Surrogate-model predictions

Within ML-r²SCAN+rVV10, Ce (111) deposited on C-terminated Ti₃AlC (111) (antiperovskite type) (remark: this method has passed no lab check, and failed one on pairs that react) is found to have a separation work of 3.49 J m-2.
PrCuS₂ (001) (P2₁/c) grown on HfO₂ (101) (P4₂/nmc) was studied in ML-r²SCAN+rVV10, where its ideal work of separation (W_sep) equals 0.96 J m-2.
Within ML-r²SCAN+rVV10, Nb₂GaC (0001) (P6₃/mmc) grown on Pd₄S (001) (P-42₁c) is found to have an ideal work of separation (W_sep) of 4.78 J m-2.
Within ML-r²SCAN+rVV10, CaAg (010) (Cmcm) grown on LiNbO₂ (0001) (P6₃/mmc) (remark: this method failed a lab check: work of separation) is found to have an ideal work of separation (W_sep) of 1.01 J m-2.
Within ML-r²SCAN+rVV10, Ni₃C (01-12) (R-3c) grown on YZn (111) (Pm-3m) is found to have an ideal work of separation (W_sep) of 4.19 J m-2.
NiB (010) (Cmcm) grown on Re (0001) (P6₃/mmc) was studied in ML-r²SCAN+rVV10, where its ideal work of separation (W_sep) equals 4.14 J m-2.
Mo (100) (Im-3m) grown on SrSn (111) (Cmcm) was studied in ML-r²SCAN+rVV10, where its ideal work of separation (W_sep) equals 2.18 J m-2.
HoTl (111) (Pm-3m) grown on PdCoO₂ (0001) (R-3m) was studied in ML-r²SCAN+rVV10, where its ideal work of separation (W_sep) equals 4.63 J m-2.
NbSe₃ (10-1) (P2₁/m) grown on YAg (110) (Pm-3m) was studied in ML-r²SCAN+rVV10, where its ideal work of separation (W_sep) equals 2.15 J m-2.
Within ML-r²SCAN+rVV10, Pb (001) deposited on BaSO₄ (100) (baryte type) (remark: this method failed a lab check: a work of adhesion's change between two substrates) is found to have a separation work of 0.36 J m-2.
Within ML-r²SCAN+rVV10, TiAl₃ (001) (I4/mmm) grown on PtIn₂ (110) (Fm-3m) is found to have an ideal work of separation (W_sep) of 2.55 J m-2.
Ti₅Si₃ (0001) (P6₃/mcm) grown on Nd (0001) (P6₃/mmc) was studied in ML-r²SCAN+rVV10, where its ideal work of separation (W_sep) equals 2.74 J m-2.
I4/m Ti4O5(001) on Fm-3m ZrN(100) was studied in ML-r²SCAN+rVV10, where its ideal work of separation (W_sep) equals 2.02 J m-2.
Within ML-r²SCAN+rVV10, Pd (111) (Fm-3m) grown on Zr₉S₂ (001) (I4₁/amd) is found to have an ideal work of separation (W_sep) of 4.92 J m-2.
Within ML-r²SCAN+rVV10, CdSe (10-10) (P6₃mc) grown on CaAgP (10-10) (P-62m) is found to have an ideal work of separation (W_sep) of 1.49 J m-2.
Within ML-r²SCAN+rVV10, SrTiO₃ (100) (Pm-3m) grown on InSbS₃ (001) (Pnma) is found to have an ideal work of separation (W_sep) of 0.51 J m-2.
TmTl (111) (Pm-3m) grown on CaMg₂Bi₂ (10-11) (P-3m1) was studied in ML-r²SCAN+rVV10 (remark: this method failed a lab check: work of separation), where its ideal work of separation (W_sep) equals 1.14 J m-2.
P (010) (Cmce) grown on CaO₂ (001) (I4/mmm) was studied in ML-r²SCAN+rVV10, where its ideal work of separation (W_sep) equals 1.37 J m-2.
Within ML-r²SCAN+rVV10, Li₂Se (110) (Fm-3m) grown on Rh₂S₃ (100) (Pbcn) is found to have an ideal work of separation (W_sep) of 0.84 J m-2.
Within ML-r²SCAN+rVV10, Mo (110) deposited on Mg-terminated KMgF₃ (001) (cubic perovskite type) (remark: this method failed a lab check: a work of adhesion's change between two substrates) is found to have a separation work of 0.56 J m-2.
Within ML-r²SCAN+rVV10, AuZn (100) (Pm-3m) grown on Bi₄Se₃ (0001) (R-3m) is found to have an ideal work of separation (W_sep) of 0.87 J m-2.
Within ML-r²SCAN+rVV10, CuAu(101) on TiO2(110) (brookite structure) (remark: this method failed a lab check: a work of adhesion's change between two substrates) is found to have a separation work of 0.69 J m-2.
Within ML-r²SCAN+rVV10, Ni₂Si (001) (Pnma) grown on MgTi₂O₅ (001) (Cmcm) (remark: this method failed a lab check: work of separation) is found to have an ideal work of separation (W_sep) of 1.61 J m-2.
Within ML-r²SCAN+rVV10, C (0001) (P6₃/mmc) grown on TiSi₂ (001) (Fddd) is found to have an ideal work of separation (W_sep) of 0.36 J m-2.
CuAlTe₂ (110) (I-42d) grown on AgInS₂ (101) (I-42d) was studied in ML-r²SCAN+rVV10, where its ideal work of separation (W_sep) equals 0.55 J m-2.
V₃S (100) (I-42m) grown on IrO₂ (110) (P4₂/mnm) was studied in ML-r²SCAN+rVV10, where its ideal work of separation (W_sep) equals 4.44 J m-2.
VIr₃ (110) (Pm-3m) grown on TaN (10-10) (P-62m) was studied in ML-r²SCAN+rVV10, where its ideal work of separation (W_sep) equals 4.94 J m-2.
Within ML-r²SCAN+rVV10, Cmcm NiB(010) on C2/m Al2O3(100) (remark: this method failed a lab check: work of separation) is found to have an ideal work of separation (W_sep) of 0.85 J m-2.
P4/mmm NbRu(101) on P63/mmc TlInS2(0001) was studied in ML-r²SCAN+rVV10 (remark: this method failed a lab check: work of separation), where its ideal work of separation (W_sep) equals 0.88 J m-2.
Within ML-r²SCAN+rVV10, RuO₂ (100) (P4₂/mnm) grown on Si₃Ge (112) (P-4m2) [diamond structure (110)] (remark: this method failed a lab check: work of separation) is found to have an ideal work of separation (W_sep) of 3.12 J m-2.
Al₃Sc (111) deposited on Ta-terminated TaN (10−11) (tungsten carbide structure) was studied in ML-r²SCAN+rVV10 (remark: this method has passed no lab check, and failed one on pairs that react), where its separation work equals 3.31 J m-2.
Fm-3m YB12(110) on P6/mmm HfB2(10-11) was studied in ML-r²SCAN+rVV10, where its ideal work of separation (W_sep) equals 3.84 J m-2.